Learned estimates of DFT results for possibly hypothetical materials.

compound  theory  remark  estimated Tauc gap [eV]
a-MgO–Al<sub>2</sub>O<sub>3</sub>–SnO<sub>2</sub>–B<sub>2</sub>O<sub>3</sub> (44.2 mol% MgO, 18.8 mol% Al<sub>2</sub>O<sub>3</sub>, 26 mol% SnO<sub>2</sub>, 11 mol% B<sub>2</sub>O<sub>3</sub>)  ML-r²SCAN with HSE06's shift  a learned potential made the glass; this method failed a lab check  3.96